Machine-learning estimates

Crystal; Functional; Result
BP(110)/Co3O4(110) stack; ML-r2SCAN+rVV10 with HSE06 band edges; valence band offset of BP with respect to Co3O4 1.34 eV
Y2Si2O7(010)/Sr3As4(010) stack, coincidence cell 2; ML-r2SCAN+rVV10 with HSE06 band edges; valence band offset of Y2Si2O7 with respect to Sr3As4 -3.57 eV
BaZnOS(110)/PbS(111) stack; ML-r2SCAN+rVV10 with HSE06 band edges; valence band offset of BaZnOS with respect to PbS -0.88 eV
HgCdTe2(001) [zincblende (100)]/Zr3GeO8(001) stack; ML-r2SCAN+rVV10 with HSE06 band edges; valence band offset of HgCdTe2 with respect to Zr3GeO8 3.63 eV
R-3m BaTiF6(11-20) on Fm-3m Rb2Te(111); ML-r2SCAN+rVV10 with HSE06 band edges; valence band offset of BaTiF6 with respect to Rb2Te -5.95 eV
BaSrTi2O6(110) [perovskite (100)]/InGaZnO4(11-20) stack; ML-r2SCAN+rVV10 with HSE06 band edges; valence band offset of BaSrTi2O6 with respect to InGaZnO4 -0.01 eV
P63/mmc TlInS2(0001) on R-3c Al2O3(01-12); ML-r2SCAN+rVV10 with HSE06 band edges; valence band offset of TlInS2 with respect to Al2O3 3.62 eV
Ta2O5(100)/SiO2(101) [P43212] stack; ML-r2SCAN+rVV10 with HSE06 band edges; valence band offset of Ta2O5 with respect to SiO2 0.53 eV
Ag3PS4(010)/Ba2BiSbO6(01-12) stack; ML-r2SCAN+rVV10 with HSE06 band edges; valence band offset of Ag3PS4 with respect to Ba2BiSbO6 -0.45 eV
KCl(100)/SrSe(100) stack; ML-r2SCAN+rVV10 with HSE06 band edges; valence band offset of KCl with respect to SrSe -2.99 eV
CaCl2(010)/Ge(100) stack; ML-r2SCAN+rVV10 with HSE06 band edges; valence band offset of CaCl2 with respect to Ge -3.98 eV
Be2C(111)/Y3GaO6(110) stack; ML-r2SCAN+rVV10 with HSE06 band edges; valence band offset of Be2C with respect to Y3GaO6 3.80 eV
BeO(11-20)/SnTe(111) stack, coincidence cell 2; ML-r2SCAN+rVV10 with HSE06 band edges; valence band offset of BeO with respect to SnTe -4.99 eV
MgF2(100)/Cs2O(0001) stack; ML-r2SCAN+rVV10 with HSE06 band edges; valence band offset of MgF2 with respect to Cs2O -7.25 eV
YNiBi(100)/MgO(100) stack; ML-r2SCAN+rVV10 with HSE06 band edges; valence band offset of YNiBi with respect to MgO 3.91 eV
PbCl2(001)/ZnSb(001) stack; ML-r2SCAN+rVV10 with HSE06 band edges; valence band offset of PbCl2 with respect to ZnSb -3.09 eV